Machine-learning estimates, not calculations

Compound; Method; Work of interfacial separation [J/m²]
Zr(0001) (P6_3/mmc)/Na(110) (Im-3m); surrogate r2SCAN+rVV10; 1.3